## cubic hafnium arsenide HfAs (Fm3̄m)
ML-r²SCAN+rVV10 results
B0: 142 GPa

## tetragonal aluminum vanadium cobalt silicide Al₂V₃Co₆Si (I4/mmm)
ML-r2SCAN meta-GGA results
B0: 213 GPa

## orthorhombic yttrium tantalum aluminum carbide YTa₂AlC (Cmcm)
ML-r2SCAN meta-GGA results
B0: 148 GPa

## tetragonal Ag₂HgSiO₄ (I4̄2m)
ML-r²SCAN+rVV10 results
B0: 107 GPa